Machine-learning estimates, not calculations

baddeleyite-type HfO2, Fe interstitial defect adjacent to a vanadium interstitial defect by ML-DFT-HSE06 (remark: shallow levels aren't counted) → (-/2-) defect level below the bottom of the conduction band 0.16 eV